Machine-learning estimates, not calculations

LaLuO₃ (001) (Pnma) covered by V (110) (Im3̄m) was studied in estimated r²SCAN+rVV10 (remark: this method failed a lab check: work of separation), where its ideal work of separation (W_sep) equals 2.58 J/m^2. Ta₆S (001) (C2/c) covered by CoSi₂ (111) (Fm3̄m) was studied in estimated r²SCAN+rVV10, where its ideal work of separation (W_sep) equals 4.13 J/m^2.